Estimates, from a fitted model

For each compound: ML-estimated melting point [K]; ML-estimated tensile modulus [GPa]
PIr: 1740 240
ordered Ge0.75Si0.25Hf0.75Ti0.25: 2050 210
Ge0.2Sn0.8O2: 1824 260
Rb3LaF6: 1217 34
NCl3: 192 11
TcCl2: 775 30
HgSn2Se5: 899 37
PbBr4 (plumbic bromide): 394 13
K2NdBr5: 859 22
GdNO4: 1217 78
NaCaI3: 770 20
Nb7B3: 2623 380
Cs3InF6 (Fm-3m): 1160 30
Rb3ZnBr5: 785 17
Tb2Mg: 1168 52
K3SmF6: 1286 41